These calculated values have been blurred a little, so none is exact

Calculations on substitutional O on the N site adjacent to F on the O sublattice in Si2N2O (space group Cmc21) with approximate HSE06 yield a 0/-2 level relative to the VBM of 5.02 eV.